- Cs2RbGdH6 (space group Fm-3m): ML-DFT (r2SCAN) largest atomic magnetic moment 7 Bohr magnetons
- GaSrCa (space group Pnma): ML-DFT (r2SCAN) elastic modulus c66 19 GPa
- Na4OCl2 (space group I4/mmm): ML-hybrid DFT (HSE06) sub-bandgap reflectance 0.048
- Au2SiTe3 (space group Imm2): ML-r2SCAN+rVV10 lowest plasma frequency ω_p 1.1 eV
- BaFe4V2O12 (space group R3m): ML-r2SCAN+U predicted direct band gap 2.3 eV
- H6O2KAlF6 (space group Pa-3): ML-r2SCAN shifted to the HSE06 gap direct absorption onset at α = 1 μm⁻¹ 9.6 eV
- VK3Se4 (space group Pnma): ML-r2SCAN+rVV10 theoretical density 3.3 g/cm3
- Cd2HgK3F9 (space group P-3m1): ML-r2SCAN shifted to the HSE06 gap direct absorption onset at α = 1 μm⁻¹ 5.3 eV
- SrPb2C2O6F2 (space group R-3m): ML-r2SCAN+rVV10 electron effective mass in the ab plane 0.8 m₀
- NiRhBa2Ge2 (space group P-4m2): ML-r2SCAN+rVV10 shear sound velocity 1.5 km/s
- NdSc3(BO3)4 (space group P4122): ML-DFT (r2SCAN) electronic polarizability α_e 24 Å³ per formula unit
- Ba2GeTaO6 (space group I4/mmm): ML-r2SCAN+U vibrational Helmholtz free energy at 50 K 55 meV atom⁻¹
- Mn3Sr4O10 (space group Pbca): ML-r2SCAN+U volume 12 Å^3/atom
- KCs4I5 (space group Immm): ML-r2SCAN shifted to the HSE06 gap + SOC direct absorption onset at α = 1 μm⁻¹ 4.7 eV
- P63/mmc LaSeF(10-10) on I-42m Ag2BaGeS4(001): ML-r2SCAN+rVV10 potential step due to the interface dipole -0.2 eV
- Rh2CoP (space group Cmcm): ML-DFT (r2SCAN) interband imaginary permittivity ε″ at 3 eV 16